Surrogate-model predictions

film of cadmium(10-10) on Co2FeSi(110) | ML-estimated r2SCAN+rVV10 | separation work 2.2 J/m2
film of chromium(111) on ZrIr3(111) | ML-estimated r2SCAN+rVV10 | separation work 4.4 J/m2
film of α-W(111) on iron palladium (101) | ML-estimated r2SCAN+rVV10 | separation work 4 J/m2
Al-terminated Ti2AlC(0001)–CuPd(110) interface | ML-estimated r2SCAN+rVV10 (remark: this method has passed no lab check, and failed one on pairs that react) | ideal work of separation (W_sep) 4 J/m2
TiO2-terminated strontium titanate (001)–vanadium(110) interface | ML-estimated r2SCAN+rVV10 (remark: this method failed a lab check: a work of adhesion's change between two substrates) | ideal work of separation (W_sep) 3 J/m2
film of erbium(0001) on Mo3B2(110) | ML-estimated r2SCAN+rVV10 | separation work 4.3 J/m2
film of Nb3Si2(110) on rubidium auride (110) | ML-estimated r2SCAN+rVV10 (remark: this method failed a lab check: work of separation) | separation work 1.8 J/m2
film of argon(100) on barium zirconate (100) | ML-estimated r2SCAN+rVV10 | separation work 0.2 J/m2
Pb(111) on Ru-ended RuSi(111) (caesium chloride structure) | ML-estimated r2SCAN+rVV10 (remark: this method has passed no lab check, and failed one on pairs that react) | ideal work of separation (W_sep) 2 J/m2
film of iron diselenide (101) on indium phosphide (110) | ML-estimated r2SCAN+rVV10 | separation work 0.9 J/m2
film of molybdenum disilicide (110) on scandium monosilicide (010) | ML-estimated r2SCAN+rVV10 | separation work 2.8 J/m2
barium oxide (110)–osmium(0001) interface | ML-estimated r2SCAN+rVV10 (remark: this method failed a lab check: a work of adhesion's change between two substrates) | ideal work of separation (W_sep) 1.2 J/m2
film of strontium hafnate (010) on rubidium hydride (100) | ML-estimated r2SCAN+rVV10 | separation work 1.6 J/m2
Fm-3m Pd(111) on P6/mmm ZrB2(0001) | ML-estimated r2SCAN+rVV10 | separation work 5.5 J/m2
film of Sc3InN(110) on barium bismuthate (010) | ML-estimated r2SCAN+rVV10 (remark: this method failed a lab check: work of separation) | separation work 4.3 J/m2
film of t-ZrO2(101) on silver iodide (110) | ML-estimated r2SCAN+rVV10 | separation work 0.4 J/m2
film of hafnium disulfide (0001) on calcium iodide (0001) | ML-estimated r2SCAN+rVV10 | separation work 0.2 J/m2
I4/mmm Ca4As2O(001) on Pnma YCuS2(100) | ML-estimated r2SCAN+rVV10 | separation work 0.5 J/m2
film of Bi2Te2Se(0001) on calcium iodide (0001) | ML-estimated r2SCAN+rVV10 | separation work 0.2 J/m2
cobalt monosilicide (110)–rhenium(0001) interface | ML-estimated r2SCAN+rVV10 (remark: this method has passed no lab check, and failed one on pairs that react) | ideal work of separation (W_sep) 4.1 J/m2
Fm-3m TbTe(100) on Pm-3m HfRu(100) | ML-estimated r2SCAN+rVV10 | separation work 2.4 J/m2
Cmcm VB(010) on I-42d CuBS2(101) | ML-estimated r2SCAN+rVV10 (remark: this method failed a lab check: work of separation) | separation work 3.1 J/m2
Fe(110) on PdCoO2(01−11) (delafossite structure) | ML-estimated r2SCAN+rVV10 (remark: this method has passed no lab check, and failed one on pairs that react) | ideal work of separation (W_sep) 3.2 J/m2
film of potassium tetrafluoroaluminate (001) on ferroelectric orthorhombic hafnium oxide (100) | ML-estimated r2SCAN+rVV10 | separation work 0.3 J/m2
film of vanadium dihydride (111) on SnF3(111) | ML-estimated r2SCAN+rVV10 (remark: this method failed a lab check: work of separation) | separation work 1.1 J/m2
Pm-3m YB6(110) on P6/mmm VB2(10-11) | ML-estimated r2SCAN+rVV10 | separation work 2.6 J/m2
F-43m SiC(100) on F-43m HfPdSn(110) | ML-estimated r2SCAN+rVV10 | separation work 4.3 J/m2
film of vanadium nitride (100) on SrHg(100) | ML-estimated r2SCAN+rVV10 | separation work 1.4 J/m2
film of aluminum tetraoxycarbide (110) on calcium iodide (0001) | ML-estimated r2SCAN+rVV10 | separation work 0.2 J/m2
film of Nb3Si(100) on hafnium carbide (100) | ML-estimated r2SCAN+rVV10 | separation work 2.8 J/m2
Fm-3m Al(111) on P6/mmm HfB2(11-20) | ML-estimated r2SCAN+rVV10 | separation work 3.4 J/m2
film of copper(100) on VFeSb(110) | ML-estimated r2SCAN+rVV10 (remark: this method failed a lab check: work of separation) | separation work 2.9 J/m2